Surrogate-model predictions

Formula; Method; Remark; Result
bcc W(100) on Cu₃TaSe₄(100); ML-predicted r²SCAN+rVV10; this method failed a lab check: work of separation; ideal work of separation (W_sep) 2.2 J/m²
Si₃Ge(110) [diamond structure (100)] on CaZrO₃(100); ML-predicted r²SCAN+rVV10; -; ideal work of separation (W_sep) 1.3 J/m²
Pm-3m VIr3(100) on Fd-3m HfW2(111); ML-predicted r²SCAN+rVV10; -; ideal work of separation (W_sep) 6.4 J/m²
TiN(001) on a ScN(001) substrate; ML-predicted r²SCAN+rVV10; this method failed its lab check; separation work 0.9 J/m²
NaHoS₂(0001) on ScAl₃C₃(0001); ML-predicted r²SCAN+rVV10; -; ideal work of separation (W_sep) 1.6 J/m²
VP(101̄0) on CaTi₂O₄(001); ML-predicted r²SCAN+rVV10; -; ideal work of separation (W_sep) 1.4 J/m²
Ni(111) on SrIn₂O₄(100); ML-predicted r²SCAN+rVV10; this method failed a lab check: work of separation; ideal work of separation (W_sep) 2.4 J/m²
F-43m InP(110) on Pnma Na2S5(110); ML-predicted r²SCAN+rVV10; -; ideal work of separation (W_sep) 0.4 J/m²
VTc(110) on W₂C(101); ML-predicted r²SCAN+rVV10; -; ideal work of separation (W_sep) 5 J/m²
LuRh₂(111) on BaCO₃(100); ML-predicted r²SCAN+rVV10; this method failed a lab check: work of separation; ideal work of separation (W_sep) 1.4 J/m²
NbSi₂(101̄0) on TmIn₃(110); ML-predicted r²SCAN+rVV10; -; ideal work of separation (W_sep) 2.6 J/m²
fcc Co(111) on NbO(100); ML-predicted r²SCAN+rVV10; -; ideal work of separation (W_sep) 4.4 J/m²
TiAl(101) on β-W(100); ML-predicted r²SCAN+rVV10; -; ideal work of separation (W_sep) 4.8 J/m²
cubic LaAlO₃(100) on LiBr(100); ML-predicted r²SCAN+rVV10; -; ideal work of separation (W_sep) 0.9 J/m²
P42/mnm RuO2(110) on Fd-3m Ge(100); ML-predicted r²SCAN+rVV10; this method failed a lab check: work of separation; ideal work of separation (W_sep) 2.1 J/m²
Te(101̄0) on Mg₃Nb₆O₁₁(112̄0); ML-predicted r²SCAN+rVV10; -; ideal work of separation (W_sep) 1.5 J/m²
Pm-3m YPt3(111) on Pmmn TaNi3(001); ML-predicted r²SCAN+rVV10; -; ideal work of separation (W_sep) 3.9 J/m²
SrSb₂O₆(101̄1) on KCl(110); ML-predicted r²SCAN+rVV10; -; ideal work of separation (W_sep) 0.5 J/m²
Ag(110) on Te(101̄0); ML-predicted r²SCAN+rVV10; this method failed a lab check: work of separation; ideal work of separation (W_sep) 1.1 J/m²
LaSn₃(100) on TiN(100); ML-predicted r²SCAN+rVV10; -; ideal work of separation (W_sep) 1.1 J/m²
Ni₃S₂(101̄1) on YB₂(101̄0); ML-predicted r²SCAN+rVV10; -; ideal work of separation (W_sep) 3.1 J/m²
SnSe(010) (Cmcm) on GaSb(110); ML-predicted r²SCAN+rVV10; -; ideal work of separation (W_sep) 0.3 J/m²
LaS(100) on WN(101̄0); ML-predicted r²SCAN+rVV10; -; ideal work of separation (W_sep) 2.3 J/m²
Al(111) on a HfSi(111) substrate; ML-predicted r²SCAN+rVV10; this method has passed no lab check, and failed one on pairs that react; separation work 2.3 J/m²
CuAu(101) on Si(100); ML-predicted r²SCAN+rVV10; this method failed a lab check: work of separation; ideal work of separation (W_sep) 2.3 J/m²
Fd-3m Ge(111) on P-3m1 SrMg2Sb2(0001); ML-predicted r²SCAN+rVV10; -; ideal work of separation (W_sep) 1.1 J/m²
B(101̄1) on MgTiO₃(0001); ML-predicted r²SCAN+rVV10; -; ideal work of separation (W_sep) 2.7 J/m²
TaRu(101) on ZrAl₃(101); ML-predicted r²SCAN+rVV10; -; ideal work of separation (W_sep) 3.6 J/m²
β-W(100) on Ti₃InN(100); ML-predicted r²SCAN+rVV10; -; ideal work of separation (W_sep) 4.8 J/m²
P63/mmc Ti(10-10) on Fd-3m Ge(110); ML-predicted r²SCAN+rVV10; this method failed a lab check: work of separation; ideal work of separation (W_sep) 3.5 J/m²
TiO₂(100) (P4₂/mnm) on SrS₂(001); ML-predicted r²SCAN+rVV10; -; ideal work of separation (W_sep) 0.9 J/m²
P-3m1 Sm2O2Se(01-11) on C2/c Bi2Se3O10(100); ML-predicted r²SCAN+rVV10; -; ideal work of separation (W_sep) 0.8 J/m²